# Values estimated by a neural network (not calculations)

Sn (space group I4_1/amd), Al as a dilute alloying solute by ML-DFT-r2SCAN => solution energy E_sol (elemental solute reference) 0.4 eV
bilayer GaSiTe3 by ML-r²SCAN+rVV10 (remark: this method failed a lab check) => separation energy per unit area 0.27 J m-2